A fitted model's guesses for real and hypothetical materials.

triclinic BaGe4O10(10-1) surface (space group P-1, No. 2), from the bulk band edges by ML-HSE06 => ionization energy 7.91 eV
Pr2TiO5 (space group Pnma), (101) surface, from the bulk band edges by ML-HSE06 (remark: 4f levels left out) => ionization energy 6.57 eV
tetragonal CaPb2I3Cl3(201) surface (space group P42/mnm, No. 136), from the bulk band edges by ML-r2SCAN+rVV10 => ionization energy 6.60 eV
tetragonal SrZrN2(100) surface (space group P4/nmm, No. 129), from the bulk band edges by ML-r²SCAN => ionization energy 3.13 eV